| Compound | Functional | Free energy of segregation to grain boundaries [eV] |
|---|---|---|
| Al(Ta) alloy at 750 K | ML-DFT (r2SCAN) | -0.31 |
| Au(Ir) alloy at 450 K | ML-DFT (r2SCAN) | -0.06 |
| Fe in Ru at 600 K | ML-DFT (r2SCAN) | -0.28 |
| H in Ti at 500 K | ML-DFT (r2SCAN) | 0.01 |
| Ir(H) alloy at 850 K | ML-DFT (r2SCAN) | -0.54 |
| Na in Au at 900 K | ML-DFT (r2SCAN) | -0.22 |
| Ni(I) alloy at 900 K | ML-DFT (r2SCAN) | -1.30 |
| Pt(La) alloy at 600 K | ML-DFT (r2SCAN) | -1.40 |